# Learned estimates of DFT results (not first-principles results)

We ran ML-GW (G0W0 from HSE06) on cubic Co4SnS8 [F-43m, cubic] and found that its predicted band gap is 1.05 eV.
We ran ML-HSE06 on a (11-1)-oriented triclinic Cd3In3Si2Te3As21 surface [P-1, triclinic] (from the bulk band edges) and found that its ionization potential (IP) is 5.26 eV.
When the (110) surface of HfSn3GeO10 [C2/c] is calculated with an ML model of the study of adsorption in HSE06 (starting from r2SCAN's structures), the hydrogen adsorption energy calculated with the HSE06 hybrid functional is -0.76 eV.
We ran ML-r2SCAN on SiAlTiOx glass (Si:Al:Ti = 48:43:9) (remark: a learned potential made the glass) and found that its static relative permittivity ε_r is 6.19.
When hexagonal MgZrN2 [P63/mmc, hexagonal] is calculated with ML-r2SCAN, the electron effective mass m* is 0.51 m0.
When orthorhombic Ag3S2 [Fdd2, orthorhombic] is calculated with ML-r2SCAN, the elastic shear modulus is 11.6 GPa.
When H and C on each other's sites in C22H20N2O8 [P-1] (charge: 0) is calculated with ML-r2SCAN, the formation energy of a close antisite pair is 0.95 eV.
When the c-BN(110)–LaPd5 interface is calculated with ML-r2SCAN, the interfacial energy is 3.22 J m⁻².